Machine-learned estimates follow: all values approximate what the named method would give, and none is a calculation or measurement. Some random noise has been added.

Q: What is the estimated HSE06 pairwise binding energy for a defect pair in α-Al2O3 with the Al vacancy next to Mn substituting for Al (remark: all defects neutral)? A: 2.4 eV.
Estimated HSE06 | the V_Hf defect and H substituting for O on neighbouring sites in HfSiO4 | neutral binding energy (referenced to the two isolated neutral defects, positive if pairing is favoured) | about 4.82 eV
At the estimated r2SCAN level, the bulk-to-interface transfer energy (dopant energy at the best interface site minus that in the semiconductor) for the Er2Pt (relaxed from COD 1524412)/SiGe(110) heterointerface hosting an interstitial Hf atom (remark: an idealized interface) is about -2.47 eV.
We report the estimated r2SCAN best-site segregation energy (interface minus semiconductor interior) for the Ca/Si(110) interface with a single Zn atom replacing Si (remark: an idealized interface) as -1.64 eV.
Going by estimated r2SCAN, the interface segregation energy (referenced to the dopant inside the semiconductor, negative if the best interface site attracts it) for the Ag_i defect at the interface between Y3Si5 (AlB2 type with ordered vacancies) and SiGe(001) (remark: an idealized interface) should be about -2.0 eV.
Estimated r2SCAN+rVV10 predicts the relaxed adhesion energy (work per area to split the interface, minimized over which surface keeps the impurity) for an overlayer of TiAl(101) on Al-ended 211 MAX-type Ti2AlN(0001) with Si at 4.7 atoms per nm² at the buried interface (remark: this method has passed no lab check, and failed one on pairs that react) to be 2.5 J/m2.
Question: For the Ta-on-Sr substitution with an extra N atom between lattice sites as its nearest neighbour in tetragonal SrTiO3, what is the complex binding energy (sum of the two neutral formation energies minus that of the neutral pair) in estimated HSE06? Answer: 4.56 eV.
The neutral-pair binding energy (positive when the pair is more stable than its separate neutral parts) obtained with estimated HSE06 for the Bi_O substitutional defect immediately neighbouring Cr substituting for Ga in Ga2O3 (C2/m) is -0.2 eV.
For Mg on the Si sublattice at the plane of contact between Zn and Si(001) (remark: an idealized interface), the segregation energy (final minus initial energy as the dopant leaves the semiconductor interior for the best interface site) at the estimated r2SCAN level of theory is -2.7 eV.
Modelling a single C interstitial in the first coordination shell of the O interstitial in germanium with estimated HSE06, one finds that the neutral-state binding energy is 0.54 eV.
Estimated r2SCAN | a layer of Ag(111) on a substrate of matlockite-type LaOBr(001) with O at 0.92 monolayer coverage sandwiched between them (remark: not checked against measurements) | interfacial work of separation (both surfaces relaxed, impurity retained by the one that binds it more strongly) | 0.0 J/m²
For an interstitial Pd atom trapped by a monovacancy with four S substituted in its first shell in Si, the trapping energy (energy released when the neutral cluster binds one more neutral interstitial) at the estimated HSE06 level of theory is 0.89 eV.
This section concerns the Na(110)/rhombohedral perovskite-type LaAlO3(10-10) interface with Zr at 1.45 monolayer coverage (remark: this method failed a lab check: a work of adhesion's change between two substrates), whose work of adhesion (energy per area to part the interface into relaxed surfaces, leaving the impurity where the energy is lower) in estimated r2SCAN+rVV10 is 1.0 J/m².
Based on estimated r2SCAN, the relaxed work of separation (cost per unit area of detaching the film, with the impurity on the more favourable face) for the Ru(0001)/B-type pentoxide-type Nb2O5(111) boundary decorated with 1/4 ML of P (remark: not checked against measurements) is estimated at 0.1 J/m².
The estimated HSE06 number for the binding energy (separated minus paired, all defects neutral) of a defect pair in SiGe with interstitial Na next to a single Mn atom replacing Si is 0.99 eV.
